Ca₃AsBr₃ (space group I4₁32, #214), Li_{Ca} defect / an ML model of the study of a defect (r²SCAN+rVV10, against HSE06's band edges, with one trapped carrier's self-interaction removed) (remark: further charges may be stable) / defect formation enthalpy at mid-gap EF under the growth conditions most favourable to the defect: 0.84 eV
crystalline HfZrN2 on amorphous HfO2 with 2 O/nm² between them / ML-DFT-r2SCAN (remark: a learned potential made the glass; this method failed a lab check) / metal gate effective work function: 3.82 eV
CsZrAsSe (space group R3m, #160) / ML-DFT-r2SCAN / elastic shear modulus: 28.8 GPa
Li₂PuCl₆ (space group P2₁/c, #14) / ML-r²SCAN+rVV10 / formation energy per atom: -2.11 eV atom⁻¹
HfZn₈ (space group I4/mmm, #139) / ML-r²SCAN+rVV10 / elastic shear modulus: 37.7 GPa
Zr₃CuZn₈ (space group R3m, #160) / ML-DFT-r2SCAN / elastic shear modulus: 60 GPa
MoSSe monolayer (S side down) contacted by Rh(111) / ML-r²SCAN+rVV10 / unrelaxed interfacial cleavage energy: 1.65 J m⁻²
K₆Ba₃Ga₄Mo₆O₃₀ (space group P1̄, #2) / ML-DFT-r2SCAN / hole eff. mass: 27.7 m0
Ag₈Hg₄Sn₃TcS₁₆ (space group Cm, #8) / ML-DFT-HSE06 / predicted band gap: 0.90 eV
Li₅Fe₅Si₇O₂₄ (space group P1, #1) / ML-r²SCAN+U / hole eff. mass: 10.7 m0
Li₂MgSnS₄ (space group Pmn2₁, #31) / ML-DFT-r2SCAN / effective mass of electrons: 0.46 m0
non-crystalline indium silicon oxide (Si/(In+Si) = 0.49) / ML-r²SCAN+rVV10 (remark: a learned potential made the glass) / modulus of elasticity: 84 GPa
HgCdS₂ (space group Pmn2₁, #31) / ML-DFT-r2SCAN / hole eff. mass: 0.83 m0
interface of Zn₀.₅Mg₀.₅S₀.₆₂₅Se₀.₃₇₅ with ZnMgSe (Zn fraction 0.5625), (110) orientation, at the in-plane lattice constant of InP / ML-HSE06 with spin–orbit coupling (remark: this method failed a lab check) / Ev(first layer) - Ev(second layer): -0.23 eV
interface of GaAsP (P fraction 0.4375) with InAlAs (In fraction 0.75), (001) orientation, at the in-plane lattice constant of InP / ML-HSE06 with spin–orbit coupling (remark: this method failed a lab check) / Ev(first layer) - Ev(second layer): 0.14 eV
CsBa2Nb3Al4Bi (space group P-3m1), (0001) surface / ML-r²SCAN+rVV10 / E_surf: 0.18 J m⁻²
La2Sr2O5 (space group Pnma) / ML-DFT-r2SCAN / hole eff. mass: 2.23 m0
CuSbSi2O6 (space group P1) / ML-DFT-HSE06 / electronic dielectric constant: 3.14
Yb₃Ba₂Bi (space group P2₁/c, #14) / ML-r²SCAN+rVV10 / elastic shear modulus: 12.3 GPa
Ta(111)/AlAs(110) / ML-r²SCAN+rVV10 (remark: this method failed a lab check) / interface separation energy: 2.74 J m⁻²
Cu (space group Fm-3m), dilute Sc solute / ML-DFT-r2SCAN / heat of solution ΔH_sol from the pure element: 0.03 eV
non-crystalline S-Se-Sb-Ge (29 at.% Se, 16 at.% Sb and 15 at.% Ge, balance S) / ML-r²SCAN+rVV10 (remark: a learned potential made the glass) / E_form: -0.18 eV atom⁻¹
NaGaSe₂(0001) (space group R3̄m, #166), from the bulk band edges / ML-DFT-HSE06 / VBM depth below vacuum: 3.49 eV
VPd₃ in contact with ZnS(001) / ML-r²SCAN with HSE06 band edges (remark: this method failed a lab check) / Schottky barrier to the conduction band: 1.35 eV